| compound | space group | theory | result |
|---|---|---|---|
| rhodium (001) on top of Sn-terminated 211 MAX-structured zirconium tin carbide (0001) | - | ML-r²SCAN+rVV10 | spacing 2.1 Å |
| W<sub>4</sub>Rh<sub>2</sub>HgNi<sub>11</sub>Zr<sub>2</sub> | No. 123 | ML-DFT (r2SCAN) | highest plasma frequency 3.9 eV |